Machine-learning estimates, not calculations

Formula & Symmetry & Case & Method & Remark & Transition level for -4/-6 relative to the VBM [eV] \\
\hline
monoclinic HfO2 & P21/c & V_Hf vacancy paired with an oxygen atom at an interstitial site & ML-HSE06 & shallow levels aren't counted & 3.42 \\